Values estimated by a neural network for possibly hypothetical materials (not simulated directly)

Q: What does ML-r2SCAN+rVV10 give for amorphous As–Te–Se (6 at.% As, 30 at.% Te and 64 at.% Se) (remark: a learned potential made the glass)?
A: The Young's modulus is 14.9 GPa.

Task: estimate the ML-r2SCAN+rVV10 result for amorphous AlZrSiOx (Al:Zr:Si = 60:33:7) (remark: a learned potential made the glass).
Answer: Young's modulus 141 GPa